ML estimates (not simulated directly).

crystal & theory & remark & result \\
\hline
Im-3m Li(110) on P-3m1 AgScSe2(10-12), fit 3 & ML-r²SCAN+rVV10 with HSE06 band edges & this method failed a lab check & φ$_{Bn}$ 0.15 eV \\
amorphous Al64Si36 oxynitride with 27% N & an ML model of a learned potential & - & specific mass 2.83 g cm⁻³ \\